# Learned estimates of DFT results for materials that may not exist (not first-principles results)

ML-r²SCAN predicts that tetragonal Y4Si2O7S3 (I4_1/amd) has a mean electron mass of 1.54 electron masses.
ML-r²SCAN predicts that orthorhombic lanthanum monosilicate (Cmc2_1) has a mean linear thermal expansion at 300 K of 7.2 ppm/K.
ML-HSE06, on the structure from r2SCAN+U gives CaLaCrTiO6 (P21) an electronic permittivity of 5.00.
ML-r2SCAN with HSE06 band edges predicts that MgB2 on GaN(000-1) (remark: this method failed a lab check) has an electron barrier of 0.09 eV.
ML-TASK predicts that rhombohedral Li2YBiTe (R-3m) has an estimated band gap of 1.19 eV.
ML-r2SCAN+rVV10 gives a film of cubic BaZrO3(110) on cubic MgSc2S4(110) (remark: this method failed a lab check) a work of separation of 1.35 J/m².
ML-HSE06 + spin-orbit coupling gives an InGaAs (25% In)/GaAsSb (50% Sb) heterostructure, pseudomorphic on GaAs(001) (remark: this method failed a lab check) an electron barrier from the first layer into the second of 0.43 eV.
ML-r2SCAN+rVV10 predicts that cubic K4Ca21Zn3Hg2Te28 (F-43m) has a mean linear thermal expansion at 300 K of 10.9 ppm/K.
ML-r²SCAN gives amorphous Fe–Zr–Co–B (82 at.% Fe, 3 at.% Zr, 2 at.% Co and 13 at.% B) (remark: a learned potential made the glass) a density of 7.46 g/cm³.
ML-r²SCAN gives trigonal HfW3O8 (P3m1) (temperature: 300) a mean lattice thermal conductivity with one isotope of each element at 300 K by the Boltzmann equation in r2SCAN of 15.8 W/(m K).
ML-HSE06 gives amorphous Si31Sb9S60 (remark: a learned potential made the glass) an estimated gap without tail states of 3.06 eV.
ML-r²SCAN gives monoclinic Mg2In3GaO8 (C2/m) (remark: without LO-TO splitting) a top optical phonon of 651 cm⁻¹.